Machine-learning estimates for materials that may not exist (not calculations).

With ML-r2SCAN+rVV10, we obtain for Ni5SnSe2 (I4/mmm) a bulk modulus of 56 GPa.
Calculations on PdTi2(PO4)3 (R-3c) with ML-r2SCAN+U yield a shear modulus of 55 GPa.